# Machine-learning estimates (not first-principles results)

According to ML-r2SCAN+U and HSE06, orthorhombic Y2CoO4 in Cmce has an electronic permittivity of 4.22.
At the ML-r2SCAN meta-GGA level, trigonal ordered Mg0.125Hg0.875O in P3m1 shows a predicted band gap of 0.00 eV.
According to ML-r2SCAN+rVV10, a neutral vacancy on the sodium sublattice in trigonal NaLiCdTe2 in P3m1 (Na-rich) has a formation energy of 2.43 eV.
At the ML-HSE06 hybrid DFT level, monoclinic AgHfGe2O7(001) surface in C2 (from the bulk band edges) shows an ionization potential of 8.51 eV.
At the ML-r2SCAN meta-GGA level, triclinic In2Mg3V2 in P1 shows a predicted band gap of 0.00 eV.
According to ML-r2SCAN meta-GGA, an isolated Si solute atom in cubic cesium in I-43m has a heat of solution from its element of 0.84 eV.
According to ML-r2SCAN meta-GGA, a neutral vacancy on the tungsten sublattice in monoclinic SmWO4Cl in C2/m (W-rich) has a formation energy of 12.61 eV.
According to ML-r2SCAN meta-GGA, non-crystalline Si0.63Al0.37O1.81 (remark: a learned potential made the glass) has a formation energy of -2.96 eV/atom.
According to ML-r2SCAN+rVV10, cubic KAg3HfS4(310) surface in P-43m has a surface energy of 0.48 J/m2.
At the ML-r2SCAN+rVV10 level, monoclinic NaInHfTeSe6 in C2 shows a shear modulus of 17.0 GPa.
According to ML-HSE06 hybrid DFT, hexagonal RbNbS2(0001) surface in P6_3/mmc (from the bulk band edges) has an ionization potential of 2.09 eV.
According to ML-r2SCAN meta-GGA, non-crystalline Hf0.46Ti0.45Nb0.09O2.04 (remark: a learned potential made the glass) has a static dielectric constant of 23.6.